Estimates, from a fitted model

# ML-estimated Debye temperature Θ_D [K]; ML-estimated thermal conductivity [W/(m K)]
BiNbRb | 133 2.4
NaAl0.99Ga0.01Si | 376 4.2
Bi2Na [Fd-3m] | 123 23
HoKGeS4 | 228 1.4
Ca5Ge4 | 313 1.5
As2Pd15S15 | 252 2.4
Pt3HfP | 235 8
Ba0.85Ir3.4Sn0.6P12 | 430 6.0
Nd2Re3B7 | 480 14
SrOs2 [Fd-3m] | 206 11
Ni2HoAs2 | 307 18
ordered Si0.75Ge0.25O2 | 510 4.5
ErP2Pd2 | 290 22
NiP2Ta | 451 15
Co2BaP2B2As2 | 365 9
Hf3Si3Pt2 | 331 11
Ce3Sc0.06Bi3.94Pt3 | 200 1.1
Mn2Ge | 360 7.0
Rb1.56Ni1.74Ti6.26O16 | 509 2.0
NiNdBi | 249 2.3
CePdMn | 185 4.7
Al4Eu5Ge5 | 261 2.7
Sn5Fe3Eu2 | 235 4.4
PrTa3Si2Pt11 | 258 10